Machine-learning estimates, not calculations

surrogate r2SCAN+rVV10 predicts that P63/mmc Ti3Al(0001) on P4/nmm LaOF(001) (remark: this method failed a lab check: work of separation) has an interface separation energy of 1.46 J/m2. surrogate r2SCAN+rVV10 gives the fcc Pt(111)/tetragonal Nb4O5(100) interface an interface separation energy of 4.63 J/m2. surrogate r2SCAN+rVV10 predicts that the α-Ti2Se(100)/bcc Mo(110) interface has an interface separation energy of 3.88 J/m2. surrogate r2SCAN+rVV10 gives P213 PtAl(110) on Pbcn AlTaO4(010) (remark: this method failed a lab check: work of separation) an interface separation energy of 1.87 J/m2. surrogate r2SCAN+rVV10 gives the B2 YAg(100)/hexagonal LiPd(10-10) interface an interface separation energy of 3.32 J/m2. surrogate r2SCAN+rVV10 gives the trigonal CaZn2P2(10-11)/tetragonal BaTiO3(100) interface an interface separation energy of 1.27 J/m2. surrogate r2SCAN+rVV10 gives the orthorhombic Rb2P3(001)/tetragonal Sr4P2O(101) interface an interface separation energy of 0.52 J/m2. surrogate r2SCAN+rVV10 gives the orthorhombic CuTe(001)/monoclinic Ti8Se3(001) interface an interface separation energy of 1.55 J/m2. surrogate r2SCAN+rVV10 predicts that the cubic NiAl(110)/monoclinic Pt3Si(10-1) interface has an interface separation energy of 3.29 J/m2. surrogate r2SCAN+rVV10 gives the tetragonal CdSnP2(100)/orthorhombic CaNb2O4(100) interface an interface separation energy of 1.22 J/m2. surrogate r2SCAN+rVV10 predicts that P63/mmc MnSb(10-10) on Fm-3m ThSe(100) has an interface separation energy of 1.4 J/m2. surrogate r2SCAN+rVV10 predicts that I4122 CdAs2(110) on P42/mnm Bi2MgO6(101) has an interface separation energy of 2.36 J/m2. surrogate r2SCAN+rVV10 gives the δ-NbN(100)/hexagonal Ta4AlC3(0001) interface an interface separation energy of 3.08 J/m2. surrogate r2SCAN+rVV10 gives the tetragonal Pd4S(100)/rhombohedral LaAlO3(01-12) interface (remark: this method failed a lab check: work of separation) an interface separation energy of 1.84 J/m2. surrogate r2SCAN+rVV10 predicts that the cubic Laves phase PrPt2(100)/C15 YPt2(100) interface has an interface separation energy of 4.15 J/m2. surrogate r2SCAN+rVV10 predicts that the bcc Na(100)/cementite-type Cr3C(001) interface has an interface separation energy of 1.33 J/m2.